These calculated values have been blurred a little, so none is exact.

For H interstitial migration in zinc blende aluminum arsenide (No. 216, singly negative), the migration barrier for 3D percolation at the approximate HSE06 level of theory is 1.12 eV.
According to approximate r2SCAN, the migration barrier for 3D percolation for Sn migration by the interstitial mechanism in CaF2 (Fm-3m, fluorite-type, charge 0) (remark: r2SCAN's barrier changed by -0.34 eV from the smaller supercell to the larger, so it may not be converged in the cell's size) equals about 0.88 eV.
Method: approximate HSE06; property: migration barrier for 3D percolation; structure: C interstitial migration in rock salt magnesium oxide (No. 225, net charge 0, unpaired electrons: 2); value: 3.3 eV.
With the approximate HSE06 functional, the migration barrier for 3D percolation for vanadium interstitial migration in zinc blende ZnTe (No. 216, net charge 0, unpaired electrons: 3) (remark: The search reached its limit of time before it had tried every likely hop, so a lower path is likelier than usual; In r2SCAN, at the highest saddle, a mostly filled level lies 0.31 eV above the host's conduction edge, so with that method's gap the defect may not hold this charge there; If the spin changes on the way, to 5 unpaired electrons, the barrier in r2SCAN could be as low as 0.73 eV; If the spin changes on the way, to 5 unpaired electrons, the barrier in HSE06 could be as low as 0.82 eV) works out to 0.99 eV.
The table lists the approximate HSE06 migration energy barrier Em parallel to the (0 0 1) plane for Si interstitial migration in bulk 2H-tungsten disulfide (No. 194, net charge 0) as 0.67 eV.
For Mg interstitial migration in wurtzite gallium nitride (No. 186, doubly positive), approximate HSE06 gives the migration barrier for 3D percolation as 2.42 eV.
Entry for vacancy-mediated Cu diffusion on the Ta sublattice in rock salt tantalum carbide (No. 225): approximate r2SCAN migration barrier for 3D percolation = 3.83 eV.
The approximate r2SCAN Em along [0 0 1] for Al migration by the interstitial mechanism in Si2N2O (Cmc21, orthorhombic, charge +3) is 0.5 eV.
With approximate r2SCAN, the Em along [0 1 0] for Fe interstitial migration in ordered crystalline IGZO (No. 10, doubly positive, unpaired electrons: 4) is 0.5 eV.
Entry for Si interstitial migration in anatase titanium dioxide (No. 141, net charge +4): approximate HSE06 migration barrier for 3D percolation = about 1.2 eV.
Within approximate r2SCAN, the migration barrier for 3D percolation for vacancy-mediated As diffusion on the P sublattice in zinc blende gallium phosphide (No. 216, singly positive) comes to about 2.92 eV.
When vacancy-mediated Sc diffusion on the Al sublattice in corundum alumina (No. 167, triply negative) is treated with approximate HSE06, the migration barrier for 3D percolation is about 2.7 eV.
Property: migration barrier for 3D percolation; system: Ag migration by the vacancy mechanism in W (Im-3m, bcc, on W's site, paired with a vacancy of W); approximate r2SCAN value: 2.1 eV.
For reference, the approximate HSE06 Em along [0 0 1] for Mn interstitial migration in orthorhombic disilicon dinitride oxide (No. 36, net charge 0, unpaired electrons: 3) (remark: In HSE06 the form with 5 unpaired electrons is 0.12 eV lower, and its own barrier is 0.47 eV) is 0.02 eV.
The approximate HSE06 Em along [0 1 0] for Ge interstitial migration in θ-alumina (No. 12, net charge 0) is about 0.6 eV.
The approximate HSE06 migration barrier for 3D percolation for vacancy-mediated As diffusion on the N sublattice in wurtzite gallium nitride (No. 186, singly positive) is 4.3 eV.
Estimated migration energy barrier Em parallel to the (0 0 1) plane for vacancy-mediated N diffusion on the O sublattice in hexagonal lanthanum oxide (No. 164, singly positive) (approximate HSE06): 0.34 eV.
What does approximate r2SCAN give for the migration barrier for 3D percolation of Ge interstitial migration in zinc blende ZnSe (No. 216, net charge 0)? about 0.41 eV.
